Surrogate-model predictions for real and hypothetical materials

RbTl2Te2SF15 [P-1]
functional: ML-r²SCAN
static dielectric constant: 9.3

monoclinic Sr₃ZrMo₂O₉ [C2, No. 5]
functional: ML-r²SCAN+U and PBEsol+U
static dielectric constant: 30.9

monoclinic Rb₂PrO₂Br₄ [C2/m, No. 12]
functional: ML-r²SCAN+rVV10 and HSE06
static dielectric constant: 6.49

triclinic Mo₂Te₄O₇(PO₄)₄ [P1̄, No. 2]
functional: ML-r²SCAN+U and HSE06
static dielectric constant: 14.2

NaSrP [P4/nmm]
functional: ML-r²SCANh
static dielectric constant: 16.6

CaCrO4 [I41/amd]
functional: ML-r²SCAN
static dielectric constant: 8.0

Ba2(BO3)I [P2/c]
functional: ML-r²SCAN
static dielectric constant: 9.3

monoclinic ordered FeMo₀.₆W₀.₄O₄ [P2₁, No. 4]
functional: ML-r²SCAN+U, with HSE06's ε∞
static dielectric constant: 17.7

La7BiTe4H8S4 [Cmcm]
functional: ML-r²SCAN and HSE06
static dielectric constant: 21.2

monoclinic potassium hexachlorotellurate
functional: ML-r²SCAN and r²SCAN+rVV10
static dielectric constant: 6.8

triclinic selenium monoxide [P1, No. 1]
functional: ML-r²SCAN and r²SCAN+rVV10
static dielectric constant: 8.6

monoclinic Na₂ZnBr₄ [P2₁, No. 4]
functional: ML-r²SCAN and r²SCAN+rVV10
static dielectric constant: 6.21